Estimated by a model fitted to DFT

crystal, theory, remark, result
Pm-3m Ti3AlC(100) on P-62m TaN(10-10), ML-predicted r2SCAN+rVV10, -, ideal work of separation (W_sep) 3.99 J/m²
orthorhombic LaRh(010) on top of orthorhombic LaAsTe(001), ML-predicted r2SCAN+rVV10, this method failed a lab check: work of separation, ideal work of separation (W_sep) 1.3 J/m²
AuCu3-type TmIn3(100) on top of rock-salt LiI(100), ML-predicted r2SCAN+rVV10, this method failed a lab check: work of separation, ideal work of separation (W_sep) 0.49 J/m²
orthorhombic W2C(101) on top of rhombohedral La2GeI2(0001), ML-predicted r2SCAN+rVV10, this method failed a lab check: work of separation, ideal work of separation (W_sep) 0.78 J/m²
orthorhombic Cu3Sn(100) on top of tetragonal Sn(110), ML-predicted r2SCAN+rVV10, -, ideal work of separation (W_sep) 1.49 J/m²
cubic NbO(110) on top of orthorhombic Rb2S3(100), ML-predicted r2SCAN+rVV10, this method failed a lab check: work of separation, ideal work of separation (W_sep) 2 J/m²
hexagonal MoSe2(0001) on top of tetragonal ScPO4(100), ML-predicted r2SCAN+rVV10, -, ideal work of separation (W_sep) 0.37 J/m²
cubic Cs2TeBr6(100) on top of cubic CaO(100), ML-predicted r2SCAN+rVV10, -, ideal work of separation (W_sep) 0.15 J/m²
hexagonal Hf3Al3C5(0001) on top of orthorhombic Pd3Te2(021), ML-predicted r2SCAN+rVV10, -, ideal work of separation (W_sep) 2.82 J/m²
rhombohedral GeSb2Te4(0001) on top of cubic GaSb(111)A, ML-predicted r2SCAN+rVV10, -, ideal work of separation (W_sep) 0.44 J/m²
orthorhombic ZrGe2(010) on top of C15 YNi2(100), ML-predicted r2SCAN+rVV10, -, ideal work of separation (W_sep) 3.09 J/m²
hexagonal Hf5Ge3(10-10) on top of cubic LaSn3(110), ML-predicted r2SCAN+rVV10, -, ideal work of separation (W_sep) 2.55 J/m²
D03 Fe3Si(100) on top of cubic NiAl(110), ML-predicted r2SCAN+rVV10, -, ideal work of separation (W_sep) 3.47 J/m²
Pnma Ni3B(010) on Pnma NiGe(011), ML-predicted r2SCAN+rVV10, -, ideal work of separation (W_sep) 3.71 J/m²
cubic CrN(100) on top of tetragonal SrHCl(001), ML-predicted r2SCAN+rVV10, -, ideal work of separation (W_sep) 0.53 J/m²
marcasite-type NiSb2(010) on top of rock-salt InTe(111), ML-predicted r2SCAN+rVV10, -, ideal work of separation (W_sep) 0.94 J/m²
cubic PtSn2(111) on top of MAX-phase Ti2AlN(0001), ML-predicted r2SCAN+rVV10, -, ideal work of separation (W_sep) 2.89 J/m²
Pb(111) on Y2Si2O7(111) (thortveitite structure), ML-predicted r2SCAN+rVV10, this method failed a lab check: a work of adhesion's change between two substrates, separation work 0.46 J/m²
α-SrTa2O6(001) on top of pyrochlore La2Zr2O7(110), ML-predicted r2SCAN+rVV10, -, ideal work of separation (W_sep) 1.39 J/m²
Bi2O3(−101)–Zn(0001) interface, ML-predicted r2SCAN+rVV10, this method failed a lab check: a work of adhesion's change between two substrates, separation work 0.66 J/m²
trigonal ZrTe2(0001) on top of monoclinic TaS3(10-2), ML-predicted r2SCAN+rVV10, -, ideal work of separation (W_sep) 0.2 J/m²
cubic ScPd3(110) on top of cubic ZnGa2O4(100), ML-predicted r2SCAN+rVV10, this method failed a lab check: work of separation, ideal work of separation (W_sep) 2.96 J/m²
Imma BaAg2(011) on Fm-3m LuN(100), ML-predicted r2SCAN+rVV10, this method failed a lab check: work of separation, ideal work of separation (W_sep) 0.65 J/m²
fluorite-type NiSi2(110) on top of bcc Na(100), ML-predicted r2SCAN+rVV10, -, ideal work of separation (W_sep) 1.29 J/m²
monoclinic Ni3Sn4(001) on top of orthorhombic InS(100), ML-predicted r2SCAN+rVV10, this method failed a lab check: work of separation, ideal work of separation (W_sep) 0.8 J/m²
rhombohedral Ni3S2(10-11) on top of cubic HfN(100), ML-predicted r2SCAN+rVV10, -, ideal work of separation (W_sep) 2.15 J/m²
KBr(001)–Ni(001) interface, ML-predicted r2SCAN+rVV10, this method failed a lab check: a work of adhesion's change between two substrates, separation work 0.53 J/m²
hexagonal Mg(0001) on top of cubic LuMg(111), ML-predicted r2SCAN+rVV10, -, ideal work of separation (W_sep) 1.81 J/m²
orthorhombic AuSn4(001) on top of orthorhombic CrB(111), ML-predicted r2SCAN+rVV10, -, ideal work of separation (W_sep) 1.59 J/m²
Im-3m V(100) on P4/nmm BiOBr(001), ML-predicted r2SCAN+rVV10, this method failed a lab check: work of separation, ideal work of separation (W_sep) 0.63 J/m²
tetragonal ZrSiSe(001) on top of tetragonal MgSiAs2(001), ML-predicted r2SCAN+rVV10, this method failed a lab check: work of separation, ideal work of separation (W_sep) 0.5 J/m²
O-terminated PtCoO2(0001)–In(101) interface, ML-predicted r2SCAN+rVV10, "this method has passed no lab check, and failed one on pairs that react", separation work 2.79 J/m²